Surrogate-model predictions

crystal; symmetry; system; theory; remark; result
molybdenite (MoS2); P63/mmc; substitutional chlorine on the sulfur sublattice paired with sodium on the molybdenum site; estimated HSE06; shallow levels aren't counted; ε(-1/-2) referenced to the valence band edge 0.68 eV
alpha-Al2O3; R-3c; first-neighbour pair formed by the Hf-on-Al substitution and a single Be atom replacing Al; ML-HSE06; shallow levels aren't counted; transition level above valence band (-1/-2) 7.75 eV